Learned estimates of DFT results:

According to ML-r²SCAN, Cu3LuO6 (Cmmm) (for T = 300 K) has a lattice thermal conductivity without isotope scattering of 9.5 W/(m·K).